Ga₆InAlP₈ (space group P4̄, #81) was studied in ML-r²SCAN, where its high-frequency edge of the phonon DOS equals 428 cm⁻¹.

Au$_{2}$Mg$_{2}$Pb$_{2}$N (gold magnesium lead nitride) (space group No. 166) was studied in ML-r²SCAN, where its unscreened plasma energy (minimum over polarisation directions) equals 3.64 eV.

Within ML-r2SCAN+rVV10, Sc$_{6}$Mg$_{2}$C (scandium magnesium carbide) (space group No. 225) is found to have a magnetization M of 0.042 μB per atom.

Sm2TmTa3O12 (space group C2) was studied in ML-r²SCAN, where its average LO phonon energy equals 68.3 meV.

La$_{3}$Sn$_{2}$PdF$_{21}$ (lanthanum tin palladium fluoride) (space group No. 15) was studied in ML-r2SCAN shifted to the HSE06 gap, where its n$_{∞}$ equals 1.537.

Within ML-HSE06, Ca$_{3}$LiSiTe$_{4}$I$_{3}$ (space group No. 173) is found to have an estimated smallest direct gap of 2.61 eV.

Within ML-r²SCAN, Sc$_{4}$ZnSnN$_{2}$ (scandium zinc tin nitride) (space group No. 187) is found to have a reflectivity at 650 nm of 50.7 %.

the Sr-Cu-Zn compound Sr$_{3}$Cu$_{2}$Zn$_{9}$ (space group No. 71) was studied in ML-r²SCAN, where its unscreened plasma energy (minimum over polarisation directions) equals 3.71 eV.

Within ML-r2SCAN+rVV10, Ba$_{2}$V$_{2}$As$_{10}$Au$_{9}$ (space group No. 12) is found to have a max. atomic-sphere spin moment m$_{s}$ of 1.67 μ_B.

Within ML-r2SCAN+U, CrBaP$_{2}$O$_{7}$ (space group No. 14) (T = 300 K) is found to have a median free path of the heat carriers of 18.9 nm.

Within ML-r²SCAN, the Ca-Mg-Al compound CaMgAl$_{6}$ (space group No. 123) is found to have a λ at the reflectance dip of 676 nm.

Within ML-r2SCAN+rVV10, AgSnTeSe (space group R-3m) is found to have a reflectivity at 450 nm of 39.7 %.

Within ML-r²SCAN, As₂Cd₂O₂TiZn (space group #115) is found to have an elastic modulus c$_{66}$ of 24.3 GPa.

Within ML-r2SCAN shifted to the HSE06 gap, Ba$_{3}$OTe$_{2}$ (space group No. 2) is found to have a n$_{∞}$ of 2.25.

Within ML-r²SCAN, Li$_{6}$WO$_{6}$ (lithium tungsten oxide) (space group No. 148) (T = 300 K) is found to have a wave-like tunneling share of κ$_{L}$ in percent of 17.3.

Within ML-r²SCAN, CaMgNi2H6 (space group Fm-3m) is found to have a magnetization of 0.021 T.